Machine-learning estimates for real and hypothetical materials (not simulated directly):

## KBiMnTe3 (Cmcm)
ML-r²SCAN+rVV10 shifted to the HSE06 gap results
efficiency of an ideal solar cell 0.5 μm thick by direct absorption: 24 %

## RbNaPuCl₆ (#163)
ML-r²SCAN shifted to the HSE06 gap results
efficiency of an ideal solar cell 0.5 μm thick by direct absorption: 3 %

## PuI₂Cl₆ (#15)
ML-r²SCAN+rVV10 shifted to the HSE06 gap results
efficiency of an ideal solar cell 0.5 μm thick by direct absorption: 25 %

## CoGaFeO₄ (#91)
ML-r²SCAN+U shifted to the HSE06 gap results
efficiency of an ideal solar cell 0.5 μm thick by direct absorption: 2 %

## C₁₃H₈O₃Zn (#15)
ML-r²SCAN+rVV10 shifted to the HSE06 gap results
efficiency of an ideal solar cell 0.5 μm thick by direct absorption: 0 %

## Ca₃Sr(CO₃)₄ (#155)
ML-r²SCAN shifted to the HSE06 gap + spin-orbit coupling results
efficiency of an ideal solar cell 0.5 μm thick by direct absorption: 0 %

## Cs₂PS₅ (#2)
ML-r²SCAN+rVV10 shifted to the HSE06 gap results
efficiency of an ideal solar cell 0.5 μm thick by direct absorption: 1 %

## AgZnCrF6 (Imma)
ML-r²SCAN shifted to the HSE06 gap results
efficiency of an ideal solar cell 0.5 μm thick by direct absorption: 0 %

## Ca₂GeP₂ (#146)
ML-r²SCAN shifted to the HSE06 gap results
efficiency of an ideal solar cell 0.5 μm thick by direct absorption: 24 %

## magnesium germanium nitride (#122)
ML-r²SCAN shifted to the HSE06 gap results
efficiency of an ideal solar cell 0.5 μm thick by direct absorption: 0 %

## C₁₀H₁₆Al₂ (#14)
ML-r²SCAN+rVV10 shifted to the HSE06 gap results
efficiency of an ideal solar cell 0.5 μm thick by direct absorption: 0 %

## La₂ZnSe₄ (#62)
ML-r²SCAN shifted to the HSE06 gap results
efficiency of an ideal solar cell 0.5 μm thick by direct absorption: 4 %

## MgIrVO₄ (#43)
ML-r²SCAN+U shifted to the HSE06 gap results
efficiency of an ideal solar cell 0.5 μm thick by direct absorption: 18 %

## CaLuO(LaO₃) (#62)
ML-r²SCAN shifted to the HSE06 gap results
efficiency of an ideal solar cell 0.5 μm thick by direct absorption: 0 %

## Zn₂MnF₈ (#12)
ML-r²SCAN shifted to the HSE06 gap results
efficiency of an ideal solar cell 0.5 μm thick by direct absorption: 0 %

## HfV₂O₆ (#8)
ML-r²SCAN+U shifted to the HSE06 gap results
efficiency of an ideal solar cell 0.5 μm thick by direct absorption: 5 %

## C₁₂H₅P₅O₂Se₆ (#2)
ML-r²SCAN+rVV10 shifted to the HSE06 gap results
efficiency of an ideal solar cell 0.5 μm thick by direct absorption: 12 %

## Cu3Ag6P9H6SeO14 (P-1)
ML-r²SCAN+rVV10 shifted to the HSE06 gap results
efficiency of an ideal solar cell 0.5 μm thick by direct absorption: 6 %

## MnO2F3 (Pc)
ML-r²SCAN+rVV10 shifted to the HSE06 gap results
efficiency of an ideal solar cell 0.5 μm thick by direct absorption: 4 %

## K₂RaPa₂O₇ (#139)
ML-r²SCAN shifted to the HSE06 gap results
efficiency of an ideal solar cell 0.5 μm thick by direct absorption: 0 %

## NaAgCeI₆ (#163)
ML-r²SCAN+rVV10 shifted to the HSE06 gap results
efficiency of an ideal solar cell 0.5 μm thick by direct absorption: 27 %

## C₁₄H₁₄CdV₂Se₅S₂ (#15)
ML-r²SCAN+rVV10 shifted to the HSE06 gap results
efficiency of an ideal solar cell 0.5 μm thick by direct absorption: 15 %

## TlSc2ClO8 (Pmmm)
ML-r²SCAN shifted to the HSE06 gap results
efficiency of an ideal solar cell 0.5 μm thick by direct absorption: 1 %

## Ho2GeO5 (P3112)
ML-r²SCAN shifted to the HSE06 gap results
efficiency of an ideal solar cell 0.5 μm thick by direct absorption: 0 %